Fm-3m Cu(100) on R3m InGaZnO4(11-20) by ML-r2SCAN+rVV10 with HSE06 band edges (remark: this method failed a lab check) => n-SBH 0.32 eV
RaCaZr₇O₁₆ in R3̄, #148 by ML-HSE06, on the structure from r2SCAN => high-frequency dielectric constant (HSE06) 4.18
Co₄Sn₃Ge₂ in R3m, #160 by ML-r2SCAN+rVV10 => G 60 GPa
CrSF in Pmmn, #59, (001) surface by ML-r2SCAN+rVV10 => ionization energy 6.79 eV
La₂Ga₂Sn₂RhAu₃ in Pmmm, #47 by ML-r²SCAN => unscreened plasma frequency 4.18 eV
amorphous BN:H (51 at.% B, 20 at.% N and 29 at.% H, ρ = 2.366 g/cm³) by ML-r²SCAN (remark: a learned potential made the glass) => ε(0) 8.8
Mn₃Cr(AsO₄)₆ in R3, #146 by ML-r2SCAN+U => G 47.0 GPa
W₂₄N₄₇Cl in C2, #5 by ML-r²SCAN => G 31.6 GPa
GaSCl in C2, #5, (100) surface by ML-r2SCAN+rVV10 => γ_surf 0.21 J m-2
amorphous Al–Y–Sc–O–N (28.2 at.% Al, 13.2 at.% Y, 4.1 at.% Sc, 27.3 at.% O and 27.3 at.% N) by ML-r2SCAN+rVV10 (remark: a learned potential made the glass) => ρ 3.86 g/cc
Bi (0001)/MoSi₂N₄ monolayer by ML-r2SCAN+rVV10 => work of separation without relaxation 0.24 J m-2
La₁₄Mo₅O₃₆ in C2, #5 by ML-r²SCAN => ε_s 20.1
amorphous Ga–Zn–Mg–O (23.4 at.% Ga, 10.6 at.% Zn, 10.2 at.% Mg and 55.8 at.% O) by ML-r2SCAN+rVV10 (remark: a learned potential made the glass) => ρ 4.80 g/cc
tetragonal CuGaS₂ (110)/monoclinic Ga₂O₃ (100) by ML-r2SCAN+rVV10 (remark: this method failed a lab check) => ideal work of separation 0.53 J m-2
La₃Cu₂Sn₂ in Immm, #71 by ML-r²SCAN => G 29.1 GPa
Al0.625Ga0.375As0.6875P0.3125/GaAs on Al0.1875Ga0.8125P(001) by ML-HSE06 + spin-orbit coupling (remark: this method failed a lab check) => hole barrier from the first layer into the second layer -0.56 eV
Y₅GeS₄ in R3̄m, #166 by ML-r2SCAN+rVV10 => bulk modulus 92 GPa
Au₃AlO₂ in R3̄m, #166, (101̄1) surface by ML-r²SCAN => γ_surf 0.98 J m-2
Sn₅In₂Te₂ in Cmce, #64, (100) surface by ML-RPBE => H adsorption energy (RPBE) 0.56 eV
CsKAgNbS4 in Fdd2, (110) surface by ML-r2SCAN+rVV10 => γ_surf 0.28 J m-2
ZnSe/Mg₀.₈₁₂₅Zn₀.₁₈₇₅Se heterojunction, coherently strained to (110)-oriented Zn₀.₄₃₇₅Mg₀.₅₆₂₅S₀.₆₈₇₅Te₀.₃₁₂₅ by ML-HSE06 + spin-orbit coupling (remark: this method failed a lab check) => electron barrier from the first layer into the second layer 0.48 eV
HgCd₂S₃ in Cc, #9, substitutional La impurity at the Hg site (La_Hg) by ML-r2SCAN+rVV10 with HSE06 band edges (remark: further charges may be stable) => charge-state transition level (+/0) referenced to the VBM 1.50 eV
Rb₂KYFe₂O₃(PO₄)₂ in R3, #146 by ML-HSE06 => formation enthalpy -2.37 eV per atom
KSbO₂ in C2/c, #15, (021) surface by ML-r²SCAN => γ_surf 0.31 J m-2